Task: estimate the ML-DFT-r2SCAN result for Li2Si2O5 (lithium disilicate) [Pbcn] (remark: without LO-TO splitting).
Answer: top zone-centre optical mode 1194 cm⁻¹

Q: What does ML-DFT-r2SCAN give for Sr(ClO3)2 (strontium chlorate) [Fdd2] (remark: without LO-TO splitting)?
A: The top zone-centre optical mode is 1046 cm⁻¹.

Task: estimate the ML-DFT-r2SCAN result for MoScLaO6 [Pm] (remark: without LO-TO splitting).
Answer: top zone-centre optical mode 838 cm⁻¹

Q: What does ML-r²SCAN+rVV10 give for ScBaSe3 [C2/m] (remark: without LO-TO splitting)?
A: The top zone-centre optical mode is 296 cm⁻¹.

Task: estimate the ML-r²SCAN+rVV10 result for BiMg3I3 [P21] (remark: without LO-TO splitting).
Answer: top zone-centre optical mode 314 cm⁻¹

Task: estimate the ML-DFT-r2SCAN result for Zn3Ag [Pmmn] (remark: without LO-TO splitting).
Answer: top zone-centre optical mode 200 cm⁻¹

Task: estimate the ML-DFT-r2SCAN result for Sn2AlBa8 [C2/m] (remark: without LO-TO splitting).
Answer: top zone-centre optical mode 152 cm⁻¹

Q: What does ML-DFT-r2SCAN give for Cd2Mg3Rb10Si5 [P2/m] (remark: without LO-TO splitting)?
A: The top zone-centre optical mode is 411 cm⁻¹.

Task: estimate the ML-r²SCAN+U result for Mg6V3Rh [P-1] (remark: without LO-TO splitting).
Answer: top zone-centre optical mode 332 cm⁻¹

Task: estimate the ML-DFT-r2SCAN result for Na3MgCO7Ta [P21/m] (remark: without LO-TO splitting).
Answer: top zone-centre optical mode 1509 cm⁻¹

Task: estimate the ML-r²SCAN+rVV10 result for Ti29S30 [Cm] (remark: without LO-TO splitting).
Answer: top zone-centre optical mode 440 cm⁻¹

Task: estimate the ML-DFT-r2SCAN result for W4Ba3Rb2O16 [P-3m1] (remark: without LO-TO splitting).
Answer: top zone-centre optical mode 923 cm⁻¹